Neural-network predictions for real and hypothetical materials (not simulated directly)

Se-As-Sb glass (15 at.% As and 6 at.% Sb, balance Se) by ML-r2SCAN+D3 (remark: a learned potential made the glass) => estimated band gap (tail states excluded) 1.45 eV
Ga-Se-Ge-S glass (20 at.% Se, 10 at.% Ge and 9 at.% S, balance Ga) by ML-r2SCAN+D3 (remark: a learned potential made the glass) => estimated band gap (tail states excluded) 1.62 eV
amorphous Si47Mg22La17Sc14 oxide by ML-r2SCAN meta-GGA (remark: a learned potential made the glass) => estimated bandgap energy with band tails included 4.41 eV
amorphous Ga78La22 oxynitride with 36% N by ML-HSE06 hybrid DFT (remark: a learned potential made the glass) => estimated bandgap energy with band tails included 3.34 eV
amorphous Y39Si37Ta17Ti7 oxide by ML-r2SCAN meta-GGA (remark: a learned potential made the glass) => estimated bandgap energy with band tails included 3.64 eV
amorphous Ga74Sc26 oxide by ML-r2SCAN meta-GGA (remark: a learned potential made the glass) => estimated bandgap energy with band tails included 3.42 eV
S-As-Si glass (31 at.% As and 8 at.% Si, balance S) by ML-HSE06 hybrid DFT (remark: a learned potential made the glass) => estimated band gap (tail states excluded) 2.90 eV
TaYON glass (25.5 at.% Ta, 5.6 at.% Y, 62 at.% O and 6.9 at.% N) by ML-r2SCAN meta-GGA (remark: a learned potential made the glass) => estimated bandgap energy with band tails included 3.15 eV
S-Sb-As glass (10 at.% Sb and 8 at.% As, balance S) by ML-HSE06 hybrid DFT (remark: a learned potential made the glass) => estimated band gap (tail states excluded) 2.49 eV
amorphous Sb97Ta3 oxynitride with 16% N by ML-r2SCAN meta-GGA (remark: a learned potential made the glass) => estimated bandgap energy with band tails included 2.22 eV
MgGaON glass (30.2 at.% Mg, 19.3 at.% Ga, 33.3 at.% O and 17.2 at.% N) by ML-HSE06 hybrid DFT (remark: a learned potential made the glass) => estimated bandgap energy with band tails included 3.09 eV
AlSiScLaON glass (14.4 at.% Al, 13.2 at.% Si, 10 at.% Sc, 2.4 at.% La, 46.8 at.% O and 13.2 at.% N) by ML-r2SCAN meta-GGA (remark: a learned potential made the glass) => estimated bandgap energy with band tails included 3.28 eV
amorphous Si70Sc24Au6 oxide by ML-r2SCAN meta-GGA (remark: a learned potential made the glass) => estimated bandgap energy with band tails included 3.99 eV
amorphous In38As6Se56 by ML-HSE06 hybrid DFT (remark: a learned potential made the glass) => estimated band gap (tail states excluded) 2.10 eV
Se-Sb-Si glass (19 at.% Sb and 7 at.% Si, balance Se) by ML-r2SCAN+D3 (remark: a learned potential made the glass) => estimated band gap (tail states excluded) 1.26 eV
MgSiON glass (21.6 at.% Mg, 21.6 at.% Si, 40.9 at.% O and 15.9 at.% N) by ML-r2SCAN meta-GGA (remark: a learned potential made the glass) => estimated bandgap energy with band tails included 3.28 eV
amorphous Al79Sb21 oxide by ML-r2SCAN meta-GGA (remark: a learned potential made the glass) => estimated bandgap energy with band tails included 3.34 eV
amorphous Si76Al24 oxynitride with 14% N by ML-r2SCAN meta-GGA (remark: a learned potential made the glass) => estimated bandgap energy with band tails included 4.12 eV
amorphous Si17S54As29 by ML-r2SCAN+D3 (remark: a learned potential made the glass) => estimated band gap (tail states excluded) 2.30 eV
Se-Ge-Sb glass (22 at.% Ge and 8 at.% Sb, balance Se) by ML-HSE06 hybrid DFT (remark: a learned potential made the glass) => estimated band gap (tail states excluded) 2.26 eV
titanium tantalum silicon oxide glass (Ti$_{0.83}$Ta$_{0.13}$Si$_{0.04}$O$_{2.065}$) by ML-r2SCAN meta-GGA (remark: a learned potential made the glass) => estimated bandgap energy with band tails included 2.83 eV
amorphous Si44Y31Sc25 oxynitride with 18% N by ML-r2SCAN meta-GGA (remark: a learned potential made the glass) => estimated bandgap energy with band tails included 3.56 eV
SiTaON glass (34.3 at.% Si, 1.4 at.% Ta, 48.2 at.% O and 16.1 at.% N) by ML-HSE06 hybrid DFT (remark: a learned potential made the glass) => estimated bandgap energy with band tails included 3.97 eV
Ge-Sb glass (33 at.% Sb, balance Ge) by ML-r2SCAN+D3 (remark: a learned potential made the glass) => estimated band gap (tail states excluded) 1.14 eV